At the ML-r2SCAN+rVV10 level, the (111) surface of Rb8PdI6 in Pm-3m shows a surface energy σ of 0.21 J m-2.
According to ML-DFT (r2SCAN), Mg4Zn3HgTe3S5 in R3m has an ε_elec from r2SCAN of 5.87.
According to ML-hybrid DFT (HSE06), ZnGa4P4S in R3m has an estimated band gap of 2.38 eV.
At the ML-PBEsol with spin–orbit coupling level, ScHfFeIr in F-43m shows a bulk resistivity at room temperature of 10.7 μΩ cm.
At the ML-HSE06 with spin–orbit coupling level, the Si–In0.3125Al0.6875As0.125P0.875 heterointerface, coherently strained to (001)-oriented Ge (remark: this method failed a lab check) shows an Ec(second layer) - Ec(first layer) of 0.61 eV.
According to ML-DFT (r2SCAN), the (211) surface of SrLu2Ga in Pnma has a work function φ of 3.04 eV.
At the ML-DFT (r2SCAN) level, Ca4HfGeCl6O2 in C2/c shows a formation energy of -2.57 eV per atom.
At the ML-DFT (r2SCAN) level, InTa on top of a-HfO2 (remark: a learned potential made the glass; this method failed a lab check) shows an EWF of 3.98 eV.
According to ML-DFT (r2SCAN), amorphous Si21.5B11.6Zr2.1O64.7 (remark: a learned potential made the glass) has a low-frequency dielectric constant of 4.10.
At the ML-r2SCAN+rVV10 level, amorphous Hf21.86Al11.11Si2.15La0.72O60.95N3.21 (remark: a learned potential made the glass) shows a per-atom formation energy of -3.43 eV per atom.
At the ML-DFT (r2SCAN) level, amorphous CoWFe (atomic ratio Co:W:Fe = 38:32:30) (remark: a learned potential made the glass) shows a mass density (ρ) of 12.81 g/cm³.
At the ML-r2SCAN on a learned potential's paths level, Co migration by the interstitial mechanism in Zr3Co3C in Fd-3m (path: the easiest) shows an Em of 0.88 eV.
At the ML model of a learned potential level, amorphous As37Si5Se58 shows a mass density (ρ) of 4.05 g/cm³.
According to ML-r2SCAN+rVV10, K3Na3Bi2 in P-1 has a hole effective mass mp* of 2.00 m₀.
According to ML-DFT (r2SCAN), ScRu2RhB2 in P3m1 has a formation energy of -0.58 eV per atom.
At the ML-DFT (r2SCAN) level, Ta6AlPd2Au18 in Pm-3n shows an estimated band gap of 0.00 eV.